ML-r2SCAN meta-GGA predicts that Si0.73Sc0.14La0.13O1.2N0.44 glass (remark: a learned potential made the glass) has a ΔE_form of -2.57 eV atom⁻¹.

ML-r2SCAN meta-GGA predicts that MnSnZr [P63/mmc] has a G-modulus of 55 GPa.

ML-r2SCAN meta-GGA gives Nd8O13Pb [R-3m] a ΔE_f of -3.41 eV atom⁻¹.

ML-r2SCAN and r2SCAN+rVV10 gives BeHg2Te4Zn [C2221] a static dielectric constant of 15.1.

ML-r2SCAN meta-GGA predicts that Ge3Sc8SeTe4 [R-3m] has a ΔE_f of -1.32 eV atom⁻¹.

ML-r2SCAN meta-GGA gives a film of crystalline Au3Cu on hafnium silicate (remark: a learned potential made the glass; this method failed a lab check) an EWF of 5.11 eV.

an ML model of a dielectric-dependent hybrid + spin-orbit coupling gives Ba0.5Sr0.5TiO3/YAlO3 on SrTiO3(001) (remark: this method failed a lab check) a conduction band lineup (YAlO3 measured from Ba0.5Sr0.5TiO3) of 3.20 eV.

ML-r2SCAN meta-GGA predicts that O4PbZn2 [P-1] has a G-modulus of 39.7 GPa.